| Compound | Symmetry | Case | Method | Remark | Result |
|---|---|---|---|---|---|
| (101) LiP surface | No. 62 | - | ML-DFT (r2SCAN) | - | r²SCAN adsorption energy of H 0.25 eV |
| β-Al0.25Ga1.75O3/β-Al0.5In0.5GaO3 on β-Al0.75Ga1.25O3(001) | - | - | an ML model of a dielectric-dependent hybrid+SOC | this method failed a lab check | valence band offset Ev(β-Al0.25Ga1.75O3) − Ev(β-Al0.5In0.5GaO3) -0.31 eV |
| MgC4N4H2S6 | No. 60 | - | ML-r²SCAN+rVV10 | - | mh* 4.2 mₑ |
| MgTiN2 | No. 62 | - | ML-DFT (r2SCAN) | - | bulk modulus K 171 GPa |
| La3Pd4Si4 | No. 71 | neutral lanthanum-site vacancy (V_La), La-rich growth conditions | ML-DFT (r2SCAN) | - | formation enthalpy 4.40 eV |
| CsAgI2 | No. 129 | - | ML-r²SCAN+rVV10 | - | average electron effective mass 0.32 mₑ |
| Fm-3m AgBr(110) on Fm-3m PbS(111) | - | - | ML-r²SCAN+rVV10 with HSE06 band edges | - | valence band offset Ev(AgBr) − Ev(PbS) -1.01 eV |
| amorphous As18Si15Se67 | - | - | ML-r²SCAN with HSE06's shift | a learned potential made the glass; this method failed a lab check | predicted Tauc gap 1.88 eV |
| fcc Co(100) deposited on monoclinic NdCuS2(011) | - | - | ML-r²SCAN+rVV10 | this method failed a lab check | separation work 1.65 J/m2 |
| Ba3SnO5 | No. 38 | - | ML-hybrid DFT (HSE06) | - | predicted electronic band gap 3.91 eV |
| largely disordered Y/amorphous Al2O3 stack, with 2 O/nm² at the interface | - | - | ML-DFT (r2SCAN) | a learned potential made the glass; this method failed a lab check | eWF 3.25 eV |
| PrSi2Ni12P18Ru3 | C2/m | (001) surface | ML-RPBE | - | RPBE-calculated oxygen adsorption energy ΔE_O* -0.11 eV |
| (SiO2)0.44(ZnO)0.36(ZrO2)0.2 glass | - | - | ML-r²SCAN+rVV10 | a learned potential made the glass | density 3.91 g/cc |
| La2SbAg2 | No. 139 | - | ML-DFT (r2SCAN) | - | Drude plasma frequency 2.95 eV |
| amorphous SiO2/HfO2 with an oxide layer of 75% Sc and 25% Ta | - | - | ML-DFT (r2SCAN) | a learned potential made the glass; this method failed a lab check; the HfO2 is largely crystalline | threshold voltage shift -0.100 V |
| (021) Pd3Ru surface | No. 62 | - | ML-RPBE | - | vacuum work function 4.80 eV |
| Fe2Cr2O9 | No. 2 | - | ML-r²SCAN+U and HSE06 | - | static relative permittivity 10.7 |
| (105) Tm3UPt12 surface | No. 123 | - | ML-DFT (r2SCAN) | - | vacuum work function 4.48 eV |
| (102) ordered ZnTe0.5S0.5 surface | No. 122 | - | ML-r²SCAN+rVV10 | - | specific surface energy 0.52 J/m2 |
| HgS | No. 216 | interstitial hydrogen atom (H_i) | ML-hybrid DFT (HSE06) | further charges may be stable | (0/+) defect level above the top of the valence band 0.39 eV |
| CoCu4Hg3Au4Se12 | No. 3 | - | ML-hybrid DFT (HSE06) | - | predicted electronic band gap 0.00 eV |
| Hf3SiS2 | No. 194 | - | ML-DFT (r2SCAN) | - | modulus of elasticity in shear 69 GPa |
| PdCu4Al2 | I4/mmm | - | ML-DFT (r2SCAN) | - | Drude plasma frequency 6.75 eV |
| Mn2GeI3Cl | No. 8 | - | ML-r²SCAN+rVV10 | - | heat of formation -0.72 eV/atom |
| In3Al7 | C2/m | - | ML-DFT (r2SCAN) | - | Drude plasma frequency 9.55 eV |
| (PbO)0.584(Ta2O5)0.242(HfO2)0.174 glass | - | - | ML-r²SCAN with HSE06's shift | a learned potential made the glass; this method failed a lab check | predicted Tauc gap 3.81 eV |
| Si0.8125Ge0.125Sn0.0625/Si0.875Ge0.125, strained to Si0.5Ge0.5 (001) | - | - | ML-HSE06+SOC | this method failed a lab check | conduction band offset Ec(Si0.875Ge0.125) − Ec(Si0.8125Ge0.125Sn0.0625) -0.15 eV |
| YRuZn | No. 74 | - | ML-DFT (r2SCAN) | - | predicted electronic band gap 0.00 eV |
| W5Si3 on Si(110), with segregated H | - | - | ML-DFT (r2SCAN) | - | interface energy E_int 1.38 J/m2 |
| stack of two NbRuO4 monolayers | - | - | ML-r²SCAN+rVV10 | this method failed a lab check | interfacial work of separation 0.453 J/m2 |
| (0001) Mn2Ni6GaGe surface | No. 166 | - | ML-DFT (r2SCAN) | - | specific surface energy 1.69 J/m2 |
| PtAlNbO6 | No. 113 | - | ML-hybrid DFT (HSE06) | - | predicted electronic band gap 2.59 eV |